# Output of a DFT surrogate

| Formula | Space group | Theory | Cohesive energy (E<sub>coh</sub>) [eV/atom] |
|---|---|---|---|
| hexagonal SnCo<sub>2</sub> | P6<sub>3</sub>/mmc | ML-r2SCAN meta-GGA | 4.04 |
| orthorhombic ScVSi<sub>2</sub> | Cmcm | ML-r2SCAN meta-GGA | 5.15 |
| monoclinic C<sub>5</sub>H<sub>3</sub>NO<sub>5</sub> | C2/c | ML-r2SCAN+rVV10 | 4.97 |
| tetragonal Zr<sub>8</sub>Al<sub>44</sub>Pd<sub>9</sub>Ru<sub>7</sub> | I-4 | ML-r2SCAN meta-GGA | 4.89 |